# ML estimates for known or invented materials

We ran ML-DFT (r2SCAN) on a (110)-oriented orthorhombic Ca₂MgCrN₄ surface [Pmn2₁, orthorhombic] (from the bulk band edges) and found that its ionisation energy is 2.8 eV.
We ran ML-r2SCAN+rVV10 on a (312̄)-oriented monoclinic SnBiS₄ surface [C2/m, monoclinic] (from the bulk band edges) and found that its ionisation energy is 5.9 eV.
We ran ML-r2SCAN+rVV10 on a (010)-oriented orthorhombic SrGe₄Te₅ surface [Immm, orthorhombic] (from the bulk band edges) and found that its ionisation energy is 4.2 eV.
We ran ML-DFT (r2SCAN) on a (011̄)-oriented triclinic NaGe₁₀B₅ surface [P1̄, triclinic] (from the bulk band edges) and found that its ionisation energy is 4.4 eV.
We ran ML-hybrid DFT (HSE06) on a (110) slab of orthorhombic barium orthostannate (Ba₂SnO₄) [Ama2, orthorhombic] (from the bulk band edges) and found that its ionisation energy is 6.3 eV.
When a (022̄7)-oriented rhombohedral Sr₃Y₄O₉ surface [R3̄m, rhombohedral] (from the bulk band edges) is calculated with ML-hybrid DFT (HSE06), the ionisation energy is 5.0 eV.
We ran ML-r2SCAN+rVV10 on the (001) surface of C9H7FeO4 [P-1] (from the bulk band edges) and found that its ionisation energy is 4.8 eV.
When a (121)-oriented orthorhombic Sr₃AsN surface [Pnma, orthorhombic] (from the bulk band edges) is calculated with ML-DFT (r2SCAN), the ionisation energy is 1.9 eV.
We ran ML-DFT (r2SCAN) on a (011̄8)-oriented rhombohedral TbSb₅O₁₂ surface [R3̄m, rhombohedral] (from the bulk band edges) (remark: 4f levels left out) and found that its ionisation energy is 6.9 eV.
We ran ML-hybrid DFT (HSE06) on a (001)-oriented triclinic Cr₂PtF₁₀ surface [P1̄, triclinic] (from the bulk band edges) and found that its ionisation energy is 10.0 eV.
When a (100)-oriented orthorhombic NaMgBi surface [Pbca, orthorhombic] (from the bulk band edges) is calculated with ML-hybrid DFT (HSE06), the ionisation energy is 3.1 eV.
We ran ML-DFT (r2SCAN) on a (010)-oriented orthorhombic SnH₁₂C₂ surface [Imma, orthorhombic] (from the bulk band edges) and found that its ionisation energy is 6.2 eV.
We ran ML-hybrid DFT (HSE06) on a (130)-oriented orthorhombic SrErLiS₃ surface [Cmcm, orthorhombic] (from the bulk band edges) (remark: 4f levels left out) and found that its ionisation energy is 5.3 eV.
When a (201̄)-oriented monoclinic Lu₁₅YO₂₄ surface [C2, monoclinic] (from the bulk band edges) is calculated with ML-hybrid DFT (HSE06), the ionisation energy is 7.0 eV.
We ran ML-hybrid DFT (HSE06) on a (210)-oriented orthorhombic Tb₂ZnS₄ surface [Pnma, orthorhombic] (from the bulk band edges) (remark: 4f levels left out) and found that its ionisation energy is 6.7 eV.
When a (010)-oriented monoclinic CaZnAs₆ surface [Pc, monoclinic] (from the bulk band edges) is calculated with ML-hybrid DFT (HSE06), the ionisation energy is 4.5 eV.